Estimated by a model fitted to DFT

Within ML-estimated r2SCAN+rVV10, CuAl2(101) on YGe(111) is found to have a W_sep of 2 J/m^2.
Within ML-estimated r2SCAN+rVV10, Ir(001) in contact with ZrN(110) (remark: this method has passed no lab check, and failed one on pairs that react) is found to have a W_sep of 4.8 J/m^2.
Within ML-estimated r2SCAN+rVV10, CsCl(100) on B6P(10-11) is found to have a W_sep of 1.1 J/m^2.
Within ML-estimated r2SCAN+rVV10, TiAl3(112) on Li(100) is found to have a W_sep of 1.5 J/m^2.
Within ML-estimated r2SCAN+rVV10, P6/mmm SrAg5(10-10) on P6/mmm AlB2(10-11) is found to have a W_sep of 1.8 J/m^2.
Within ML-estimated r2SCAN+rVV10, VFeSb(100) on LiH(100) is found to have a W_sep of 1.2 J/m^2.
MnSb(10-10) on YB6(111) was studied in ML-estimated r2SCAN+rVV10, where its W_sep equals 0.9 J/m^2.
Within ML-estimated r2SCAN+rVV10, cubic ZnS(110) on Y2MoO6(110) is found to have a W_sep of 0.4 J/m^2.
Within ML-estimated r2SCAN+rVV10, LiTa3O8(110) on ScTaO4(110) is found to have a W_sep of 0.9 J/m^2.
Within ML-estimated r2SCAN+rVV10, Er(0001) on CuAl2(101) is found to have a W_sep of 3 J/m^2.
Within ML-estimated r2SCAN+rVV10, CuSe2(010) on HoRh(100) is found to have a W_sep of 3.5 J/m^2.
Within ML-estimated r2SCAN+rVV10, RuAl(110) on TiSe2(0001) is found to have a W_sep of 1.6 J/m^2.
Within ML-estimated r2SCAN+rVV10, Os(0001) on RbTmS2(10-11) (remark: this method failed a lab check: work of separation) is found to have a W_sep of 1.2 J/m^2.
LaSeF(0001) on GeSb2Te4(0001) was studied in ML-estimated r2SCAN+rVV10, where its W_sep equals 0.3 J/m^2.
hexagonal CdS(10-10) on RuS2(100) was studied in ML-estimated r2SCAN+rVV10, where its W_sep equals 0.8 J/m^2.
ErMg(111) on SrMg2As2(0001) was studied in ML-estimated r2SCAN+rVV10 (remark: this method failed a lab check: work of separation), where its W_sep equals 1.5 J/m^2.
Within ML-estimated r2SCAN+rVV10, ScGe(010) on Nd2O3(01-11) (remark: this method failed a lab check: work of separation) is found to have a W_sep of 1.4 J/m^2.
Fm-3m YN(100) on R-3m KErTe2(10-11) was studied in ML-estimated r2SCAN+rVV10, where its W_sep equals 0.4 J/m^2.
Within ML-estimated r2SCAN+rVV10, ScPd3(110) on TbMg(100) is found to have a W_sep of 3.8 J/m^2.
Sr(001) in contact with Y2Si2O7(111) was studied in ML-estimated r2SCAN+rVV10 (remark: this method failed a lab check: a work of adhesion's change between two substrates), where its W_sep equals 0.9 J/m^2.
Sb2Te(0001) on ScB2(0001) was studied in ML-estimated r2SCAN+rVV10, where its W_sep equals 1.9 J/m^2.
P63/mmc Nb2AlC(0001) on Fm-3m GdSb(100) was studied in ML-estimated r2SCAN+rVV10, where its W_sep equals 3.1 J/m^2.
Within ML-estimated r2SCAN+rVV10, RbTmO2(10-11) on Ga2Te5(101) is found to have a W_sep of 1 J/m^2.
C2/c Cu6Sn5(100) on C2/c LiTa3O8(110) was studied in ML-estimated r2SCAN+rVV10 (remark: this method failed a lab check: work of separation), where its W_sep equals 0.7 J/m^2.